Machine-learning estimates, not calculations

ML-HSE06 predicts that the (Na$_{\mathrm{i}}$–C$_{\mathrm{Hf}}$) defect complex in hafnium oxide in No. 29 (remark: shallow levels aren't counted) has a (-4/-5) level's depth below the conduction band minimum of 0.54 eV.
ML-HSE06 gives the (Zn$_{\mathrm{In}}$–C$_{\mathrm{In}}$) defect complex in bixbyite indium oxide in No. 206 (remark: shallow levels aren't counted) a (+1/0) level's depth below the conduction band minimum of 1.53 eV.
ML-estimated HSE06 gives Si on Y's site next to interstitial Fe in cubic Y2O3 in Ia-3 (remark: shallow levels aren't counted) a (+1/-1) level's depth below the conduction band minimum of 1.15 eV.
ML-HSE06 gives the (Zn$_{\mathrm{Be}}$–N$_{\mathrm{O}}$) defect complex in bromellite (beryllium oxide) (remark: shallow levels aren't counted) a (+3/+2) level's depth below the conduction band minimum of 9.31 eV.
estimated HSE06 predicts that the (Mn$_{\mathrm{i}}$–Ga$_{\mathrm{O}}$) defect complex in cubic scandium oxide in No. 206 (remark: shallow levels aren't counted) has a (+3/+2) level's depth below the conduction band minimum of 3.4 eV.
surrogate HSE06 predicts that the (La$_{\mathrm{Sn}}$–Fe$_{\mathrm{Sn}}$) defect complex in rutile tin dioxide (remark: shallow levels aren't counted) has a (0/-1) level's depth below the conduction band minimum of 1.29 eV.
ML-HSE06 predicts that the (Fe$_{\mathrm{i}}$–V$_{\mathrm{O}}$) defect complex in hexagonal lanthanum oxide in No. 164 (remark: shallow levels aren't counted) has a (+5/+4) level's depth below the conduction band minimum of 4.06 eV.
ML-estimated HSE06 gives the (Y$_{\mathrm{Al}}$–Te$_{\mathrm{O}}$) defect complex in θ-alumina in No. 12 (remark: shallow levels aren't counted) a (+4/+3) level's depth below the conduction band minimum of 6.12 eV.
ML-predicted HSE06 gives the (Y$_{\mathrm{Si}}$–Sc$_{\mathrm{Si}}$) defect complex in alpha-quartz silica (remark: shallow levels aren't counted) a (0/-1) level's depth below the conduction band minimum of 5.76 eV.
ML-predicted HSE06 predicts that the (Cr$_{\mathrm{i}}$–Cl$_{\mathrm{i}}$) defect complex in diamond cubic silicon (remark: shallow levels aren't counted) has a (+1/0) level's depth below the conduction band minimum of 0.15 eV.
surrogate HSE06 predicts that the (V$_{\mathrm{Ge}}$–Zn$_{\mathrm{Si}}$) defect complex in zinc blende Si$_{0.5}$Ge$_{0.5}$ (an ordered alloy) (remark: shallow levels aren't counted) has a (-1/-2) level's depth below the conduction band minimum of 0.53 eV.
surrogate HSE06 predicts that the (Sc$_{\mathrm{C}}$–Fe$_{\mathrm{C}}$) defect complex in diamond (carbon) (remark: shallow levels aren't counted) has a (-1/-2) level's depth below the conduction band minimum of 0.21 eV.